Approximate values from a learned model for real and hypothetical materials (not simulated directly):

Compound, Method, Remark, W_sep [J/m2]
ZrNbS4 homobilayer, ML-r²SCAN+rVV10, this method failed a lab check, 0.328
PdTe homobilayer, ML-r²SCAN+rVV10, this method failed a lab check, 0.761
bilayer Sb2TeSe2, ML-r²SCAN+rVV10, this method failed a lab check, 0.311
NbZnTe2 homobilayer, ML-r²SCAN+rVV10, this method failed a lab check, 0.359
CrI3 homobilayer, ML-r²SCAN+rVV10, this method failed a lab check, 0.212
ZrTiS4 homobilayer, ML-r²SCAN+rVV10, this method failed a lab check, 0.296
ScAsSe4 homobilayer, ML-r²SCAN+rVV10, this method failed a lab check, 0.272
SnBi2Se4 homobilayer, ML-r²SCAN+rVV10, this method failed a lab check, 0.297